Rough figures, taken from calculations and perturbed at random.

Turning to the interface between Ni₃Cd and Al₂O₃ (remark: a learned potential made the glass), the approximate r²SCAN work per unit area to separate the interface without relaxation amounts to about 0.75 J m⁻².
Our approximate r2SCAN+rVV10 estimate of the energy per unit area to separate the interface into unrelaxed slabs for monolayer HfS2 on NiSi2(110) is 0.16 J m⁻².
Using approximate r²SCAN, we find that the work per unit area to separate the interface without relaxation for the interface between crystalline Pd and Al₂O₃, with 4.5 O/nm² at the interface (remark: a learned potential made the glass) is about 1.23 J m⁻².
Based on approximate r²SCAN, the work per unit area to separate the interface without relaxation for the interface between largely disordered Ni₃Sr and Al₂O₃, with 7 O/nm² at the interface (remark: a learned potential made the glass) is estimated at 2.7 J m⁻².
In the case of monolayer GeSe on Ru(11-20) (remark: the sheet didn't stay whole), the energy per unit area to separate the interface into unrelaxed slabs from approximate r2SCAN+rVV10 is 4.58 J m⁻².
In the case of 1L-Sb₂Te₃ in contact with TaN(110) (remark: the sheet didn't stay whole), the energy per unit area to separate the interface into unrelaxed slabs from approximate r2SCAN+rVV10 is about 2.5 J m⁻².
Next is largely disordered Zr3Ni on amorphous Al2O3 with 7 O/nm² between them (remark: a learned potential made the glass), where approximate r²SCAN puts the work per unit area to separate the interface without relaxation at about 2.76 J m⁻².
In the case of 1L-MoTe₂ in contact with Ru(0001), the energy per unit area to separate the interface into unrelaxed slabs from approximate r2SCAN+rVV10 is 1.58 J m⁻².
Method: approximate r2SCAN+rVV10; property: energy per unit area to separate the interface into unrelaxed slabs; structure: 1L-BiOI in contact with Fe(110); value: about 1.01 J m⁻².
The value we adopt for the approximate r²SCAN work per unit area to separate the interface without relaxation of the interface between crystalline W₃TiN₄ and ZrO₂ (remark: a learned potential made the glass) is about 2.4 J m⁻².
If approximate r²SCAN is used for the interface between crystalline HfTiN₂ and ZrO₂, with 4.5 O/nm² at the interface (remark: a learned potential made the glass), the resulting work per unit area to separate the interface without relaxation is about 5.44 J m⁻².
Question: For 1L-WSi₂N₄ in contact with TiS₂, what is the energy per unit area to separate the interface into unrelaxed slabs in approximate r2SCAN+rVV10? Answer: about 0.56 J m⁻².
